compound & symmetry & case & theory & electron work function [eV] \\
\hline
La2PBr2 & P-3m1 & (10-11) surface & ML-r2SCAN+rVV10 & 3.26 \\
Tb3SbAs4 & I4/m, tetragonal & (110) surface & ML-r2SCAN+rVV10 & 4.06 \\